Estimated by a model fitted to DFT

## m-HfO2, O vacancy beside substitutional N on the O sublattice
ML-estimated HSE06 results
remark: shallow levels aren't counted
ε(+7/+6) − E_V: 0.21 eV